Surrogate-model predictions for possibly hypothetical materials.

## LiScSi2O6 pyroxene (C2/c, no. 15), temperature: 300 K
ML-r²SCAN results
constant-volume volumetric heat capacity ρc_v: 2.5 MJ/(m³ K)

## Sc3ZrSb4 (Cmmm, no. 65)
ML-r2SCAN+rVV10 results
R(633 nm): 43 %